A fitted model's guesses (not first-principles results)

| formula | space group | method | Poisson ratio (ν) |
|---|---|---|---|
| Ba2Pt2Al3 | R-3m, rhombohedral | ML-DFT (r2SCAN) | 0.322 |